Machine-learning estimates, not calculations

Crystal & Space group & System & Functional & Remark & Result \\
\hline
beta-Ga2O3 & C2/m & Br on O's site next to Ge on Ga's site & ML-HSE & - & pairing energy ((Br_O-Ge_Ga)⁰ formed from Br_O⁺ + Ge_Ga⁺ + 2 e⁻, isolated defects minus complex) -0.48 eV \\
bixbyite In2O3 & Ia-3 & Sc on In's site next to interstitial N & surrogate HSE & shallow levels aren't counted & (0/−) defect level above the top of the valence band 2.3 eV \\